the Os(0001)/monolayer GeSe contact was studied in ML-r2SCAN+rVV10 with HSE06 band edges (remark: this method failed a lab check), where its electron barrier height equals 0.9 eV. the Cu$_3$Au(111)/monolayer PdS$_2$ contact was studied in ML-r2SCAN+rVV10 with HSE06 band edges (remark: this method failed a lab check), where its electron barrier height equals 0.5 eV. Within ML-r2SCAN+rVV10 with HSE06 band edges, monolayer PtS2 on Ag(110) (remark: this method failed a lab check) is found to have an electron barrier height of 0.8 eV. the Tl(0001)/monolayer SnS$_2$ contact was studied in ML-r2SCAN+rVV10 with HSE06 band edges (remark: this method failed a lab check), where its electron barrier height equals 0.2 eV.